KZnSb (space group P63/mmc)
functional: ML-r²SCAN+rVV10
modulus of rigidity: 22 GPa

Sr11Ti6WO18F16 (space group P63/mmc)
functional: ML-DFT-r2SCAN
hole effective mass: 4 m_0

Hf2N2As (space group C2/c)
functional: ML-r²SCAN, quasi-harmonic to first order
mean linear thermal expansion coefficient at 300 K from r2SCAN: 6 ppm/K

amorphous Hf41Mg37Si22 oxide
functional: ML-DFT-r2SCAN
remark: a learned potential made the glass
ε(0): 12